Estimates from a network trained on simulations (not first-principles results):

With ML-r²SCAN, we obtain for Sn3AuYb2 (Fmmm) a plasma energy ħω_p of 2.43 eV.

With ML-r²SCAN, we obtain for Hg5ThRa4 (I4_1/a) a plasma energy ħω_p of 2.76 eV.

Calculations on Ta2Ni3Cu (P4mm) with ML-r²SCAN yield a plasma energy ħω_p of 3.57 eV.

Calculations on Si3B2As9Ir2Rh12 (I4mm) with ML-r²SCAN yield a plasma energy ħω_p of 2.94 eV.

Calculations on InZnAgPd (F-43m) with ML-r²SCAN yield a plasma energy ħω_p of 8.47 eV.

Calculations on Zn8Rh4La (I4/mmm) with ML-r²SCAN yield a plasma energy ħω_p of 4.62 eV.

Calculations on Ni3CoY2 (R-3m) with ML-r²SCAN yield a plasma energy ħω_p of 3.12 eV.

Calculations on CuHg2Se3 (Cc) with ML-r²SCAN yield a plasma energy ħω_p of 2.22 eV.

Calculations on ZrRhTi2 (Pm) with ML-r²SCAN yield a plasma energy ħω_p of 2.81 eV.

Calculations on SnGaCu2Ba (P4/nmm) with ML-r²SCAN yield a plasma energy ħω_p of 4.52 eV.

Calculations on Ga7Nb9 (I-42m) with ML-r2SCAN, from the Fermi surface yield a mean plasma frequency of 2.07 eV.

Calculations on NiCuAuZn (Pmmm) with ML-r²SCAN yield a plasma energy ħω_p of 5.56 eV.